Formula  Symmetry  Case  Theory  Remark  Result
Ni2B(101)/W(110) interface  -  -  ML-r²SCAN+rVV10  this method failed a lab check  adhesion energy Wad (capped at twice the metal's surface energy) 5.3 J/m^2
Sr2Al3Si  Pmm2  -  ML-r2SCAN  -  imaginary dielectric function ε2 (interband only) at 1.25 eV 8.3
Co3Fe3Al6Zr4  No. 83  -  ML-r2SCAN  -  transport spin polarization 22 %
Ga2Ti8Sb  No. 12  -  ML-r2SCAN  -  ρ × λ (worst axis) 57 ×10⁻¹⁶ Ω m²
IrCoLaSi2  No. 119  -  ML-r2SCAN  -  N(EF) 0.459 per eV per atom
AlTi2C  No. 194  -  ML-r2SCAN  -  vibrational free energy at 600 K -38 meV atom⁻¹
zinc metasilicate  No. 62  -  ML-r2SCAN  -  mean LO phonon frequency ωLO 82.9 meV
BaNa6SiBi2O9  No. 121  neutral vacant O site (VO), O-rich limit  ML-r2SCAN  -  unrelaxed defect formation energy 4.53 eV
NbRaCaO4F  No. 15  -  ML-r2SCAN  -  energy separation to the next conduction band 0.11 eV
Pt2PdY2Ca2  No. 12  -  ML-r2SCAN  -  reflectivity at 633 nm 51.3 %
Bi5ZnAl2Y4Sb  No. 164  -  ML-r²SCAN+rVV10  -  imaginary dielectric function ε2 (interband only) at 0.75 eV 17.3
Co2K3F7  No. 5  -  ML-r²SCAN+U and HSE06  -  max. longitudinal piezo coefficient e 0.05 C/m2